{"formula": "Rb2K3AgP2", "sg": "P63/mmc", "case": "Y on K's site", "xc": "ML-r2SCAN with HSE06 band edges", "remark": "further charges may be stable", "transition level above valence band (0/-1) [eV]": 1.45}
{"formula": "Sc2 Se2 Te1", "sg": "Immm, #71", "case": "N_Te center", "xc": "ML-r2SCAN+rVV10 with HSE06 band edges", "remark": "further charges may be stable", "transition level above valence band (0/-1) [eV]": 0.00}
{"formula": "S2 Se1 Zn3", "sg": "Cc, #9", "case": "N_S center", "xc": "ML-HSE", "remark": "further charges may be stable", "transition level above valence band (0/-1) [eV]": 0.15}
{"formula": "Ag3 B1 O3", "sg": "R-3c, #167", "case": "N_O center", "xc": "ML-r2SCAN with HSE06 band edges", "remark": "further charges may be stable", "transition level above valence band (0/-1) [eV]": 1.60}
{"formula": "Hf1 O2", "sg": "P2_1/c, #14", "case": "W_Hf center", "xc": "ML-r²SCAN", "remark": "further charges may be stable", "transition level above valence band (0/-1) [eV]": 4.66}
{"formula": "Ag1 C1 Mg1 S3", "sg": "P2_1/m, #11", "case": "Va_Ag center", "xc": "ML-r2SCAN+rVV10 with HSE06 band edges", "remark": "further charges may be stable", "transition level above valence band (0/-1) [eV]": 0.28}
{"formula": "Zn2Ge2As3P", "sg": "C2", "case": "Sc on Ge's site", "xc": "ML-HSE", "remark": "further charges may be stable", "transition level above valence band (0/-1) [eV]": 0.04}
{"formula": "F6 K1 Sb1", "sg": "R-3, #148", "case": "F_i center", "xc": "ML-r2SCAN with HSE06 band edges", "remark": "further charges may be stable", "transition level above valence band (0/-1) [eV]": 3.57}